Machine-learning estimates for real and hypothetical materials (not first-principles results):

Within ML-r2SCAN+rVV10, Be2 Bi1 O4 Tm1 [P2/m] is found to have a vibrational free energy (100 K) of 74 meV/atom.
Ca1 Mo1 O6 S1 [C2] was studied in ML-r2SCAN+rVV10, where its vibrational free energy (100 K) equals 80 meV/atom.
Within ML-r2SCAN+rVV10, As4 Ba2 In2 Sr1 [C2/m] is found to have a vibrational free energy (100 K) of 13 meV/atom.
Cu1 Mn1 Te3 Y1 [P2_1/m] was studied in ML-r2SCAN+rVV10, where its vibrational free energy (100 K) equals 13 meV/atom.
Within ML-r²SCAN, N1 Na3 O9 Pa2 [C2] is found to have a vibrational free energy (100 K) of 64 meV/atom.
Hf4 O16 Sn3 Ti1 [P1] was studied in ML-r²SCAN, where its vibrational free energy (100 K) equals 67 meV/atom.
Within ML-r²SCAN, Co2 Mn1 Sb1 [Fm-3m] is found to have a vibrational free energy (100 K) of 33 meV/atom.
NbMn2O4 [Imma] was studied in ML-r2SCAN+U, where its vibrational free energy (100 K) equals 58 meV/atom.
Within ML-r²SCAN, Bi2 Br1 O4 Sm1 [P4/mmm] is found to have a vibrational free energy (100 K) of 42 meV/atom.
Al4 Hf2 Mg1 Mn1 O12 [R3] was studied in ML-r2SCAN+U, where its vibrational free energy (100 K) equals 76 meV/atom.
B1 O28 Ti7 V8 [P1] was studied in ML-r2SCAN+U, where its vibrational free energy (100 K) equals 75 meV/atom.
Ba1 In2 O4 [Pnma] was studied in ML-r2SCAN+U, where its vibrational free energy (100 K) equals 50 meV/atom.
Hg2 S1 Te3 Zn2 [C2] was studied in ML-r2SCAN+rVV10, where its vibrational free energy (100 K) equals 12 meV/atom.
Cu2ZrO4 [P1] was studied in ML-r²SCAN, where its vibrational free energy (100 K) equals 60 meV/atom.
La5As4 [Cmce] was studied in ML-r2SCAN+rVV10, where its vibrational free energy (100 K) equals 14 meV/atom.
Within ML-r²SCAN, K1 Mo1 O6 P1 [Pnma] is found to have a vibrational free energy (100 K) of 81 meV/atom.